{"formula": "K3CoBr5", "sg": "I4/mcm", "case": "(100) surface, from the bulk band edges", "xc": "ML-r2SCAN+U+rVV10", "VBM depth below vacuum [eV]": 6.1}
{"formula": "CeO₈Po₃ (010)", "sg": "P-1", "case": "from the bulk band edges", "xc": "ML-HSE", "VBM depth below vacuum [eV]": 6.4}
{"formula": "strontium bromide (510)", "sg": "C222₁", "case": "from the bulk band edges", "xc": "ML-r2SCAN+rVV10", "VBM depth below vacuum [eV]": 7.0}
{"formula": "AuCuS₄Sb₂ (010)", "sg": "Cmc2₁", "case": "from the bulk band edges", "xc": "ML-r2SCAN+rVV10", "VBM depth below vacuum [eV]": 5.2}
{"formula": "BaSn(PO4)2", "sg": "C2/m", "case": "(11-2) surface, from the bulk band edges", "xc": "ML-r²SCAN", "VBM depth below vacuum [eV]": 8.0}
{"formula": "scandium niobate (110)", "sg": "C2/c", "case": "from the bulk band edges", "xc": "ML-r²SCAN", "VBM depth below vacuum [eV]": 6.3}
{"formula": "CaSb2", "sg": "P21/c", "case": "(11-1) surface, from the bulk band edges", "xc": "ML-r²SCAN", "VBM depth below vacuum [eV]": 3.9}
{"formula": "Cu₂NiO₃ (110)", "sg": "Pmmn", "case": "from the bulk band edges", "xc": "ML-HSE", "VBM depth below vacuum [eV]": 6.2}
{"formula": "Li₂PaS₃ (10-1)", "sg": "C2/m", "case": "from the bulk band edges", "xc": "ML-HSE", "VBM depth below vacuum [eV]": 4.8}
{"formula": "Bi₂BrO₄Tm (110)", "sg": "P4/mmm", "case": "from the bulk band edges", "xc": "ML-r²SCAN", "remark": "4f levels left out", "VBM depth below vacuum [eV]": 6.0}
{"formula": "CoO₄Ta (111)", "sg": "P2/c", "case": "from the bulk band edges", "xc": "ML-r2SCAN+U+rVV10", "VBM depth below vacuum [eV]": 7.5}
{"formula": "barium stannate (100)", "sg": "I4/mcm", "case": "from the bulk band edges", "xc": "ML-HSE", "VBM depth below vacuum [eV]": 7.3}
{"formula": "Ag₂KLiO₂ (010)", "sg": "Cm", "case": "from the bulk band edges", "xc": "ML-HSE", "VBM depth below vacuum [eV]": 4.5}
{"formula": "Ga₂HfSb₄Zn (101)", "sg": "I-42m", "case": "from the bulk band edges", "xc": "ML-HSE", "VBM depth below vacuum [eV]": 4.8}
{"formula": "GaNaS₂ (10-17)", "sg": "R-3m", "case": "from the bulk band edges", "xc": "ML-r²SCAN", "VBM depth below vacuum [eV]": 5.5}
{"formula": "BHSe (101)", "sg": "C2/m", "case": "from the bulk band edges", "xc": "ML-r²SCAN", "VBM depth below vacuum [eV]": 5.9}
{"formula": "CuGeTe₄Tl₂ (001)", "sg": "P-1", "case": "from the bulk band edges", "xc": "ML-r2SCAN+rVV10", "VBM depth below vacuum [eV]": 4.7}
{"formula": "ferric oxide (12-1)", "sg": "P2₁", "case": "from the bulk band edges", "xc": "ML-HSE", "VBM depth below vacuum [eV]": 7.7}
{"formula": "AlGe3N5", "sg": "P31m", "case": "(10-10) surface, from the bulk band edges", "xc": "ML-HSE", "VBM depth below vacuum [eV]": 6.3}
{"formula": "zinc hexafluorostannate (10-14)", "sg": "R-3", "case": "from the bulk band edges", "xc": "ML-r2SCAN+U", "VBM depth below vacuum [eV]": 10.9}
{"formula": "NaCaP", "sg": "P-62m", "case": "(11-20) surface, from the bulk band edges", "xc": "ML-r2SCAN+rVV10", "VBM depth below vacuum [eV]": 2.6}
{"formula": "Cu₂K₂O₇Sn₂ (100)", "sg": "P-1", "case": "from the bulk band edges", "xc": "ML-r²SCAN", "VBM depth below vacuum [eV]": 3.3}
{"formula": "GaSe₃Si (3-1-24)", "sg": "R-3", "case": "from the bulk band edges", "xc": "ML-r2SCAN+rVV10", "VBM depth below vacuum [eV]": 5.9}
{"formula": "Cu₂S₄TeZn (10-1)", "sg": "Pm", "case": "from the bulk band edges", "xc": "ML-HSE", "VBM depth below vacuum [eV]": 5.5}